Estimated by a model fitted to DFT

| crystal | symmetry | system | theory | remark | result |
|---|---|---|---|---|---|
| wurtzite ZnO | P63mc | As on O's site next to Sb on Zn's site | ML-estimated DFT-HSE06 | shallow levels aren't counted | Ec − ε(+/0) 0.33 eV |
| indium gallium zinc oxide (InGaZnO4) | #10 | complex formed by substitutional As on the Ga site and interstitial Mn (As_{Ga}–Mn_{i}), an ordered alloy | surrogate DFT-HSE06 | shallow levels aren't counted | Ec − ε(3+/2+) 1.02 eV |
| cubic Sc2O3 | Ia-3 | Nb on Sc's site next to interstitial K | estimated DFT-HSE06 | shallow levels aren't counted | Ec − ε(3+/2+) 2.19 eV |
| gallium arsenide (GaAs) | - | complex formed by substitutional N on the As site and substitutional Ta on the Ga site (N_{As}–Ta_{Ga}) | ML-estimated DFT-HSE06 | shallow levels aren't counted | Ec − ε(2+/+) 0.98 eV |
| A-La2O3 | - | complex formed by substitutional C on the O site and interstitial Co (C_{O}–Co_{i}) | ML-predicted DFT-HSE06 | shallow levels aren't counted | Ec − ε(7+/5+) 3.04 eV |
| α-Al2O3 | - | complex formed by substitutional Sn on the Al site and interstitial F (Sn_{Al}–F_{i}) | surrogate DFT-HSE06 | shallow levels aren't counted | Ec − ε(0/2−) 1.97 eV |
| rutile SnO2 | #136 | complex formed by substitutional Ca on the Sn site and substitutional Nb on the Sn site (Ca_{Sn}–Nb_{Sn}) | surrogate DFT-HSE06 | shallow levels aren't counted | Ec − ε(0/−) 1.99 eV |
| indium phosphide (InP) | - | complex formed by substitutional F on the P site and substitutional Mg on the In site (F_{P}–Mg_{In}) | ML-DFT-HSE06 | shallow levels aren't counted | Ec − ε(0/−) 0.11 eV |